At the ML-r2SCAN meta-GGA level, the (3 1 -1) surface of VRu2Rh8 (C2/m) shows a work function of 4.93 eV.
At the ML-r2SCAN+rVV10 level, bilayer Y3S4 (remark: this method failed a lab check) shows a work of separation of 0.297 J/m².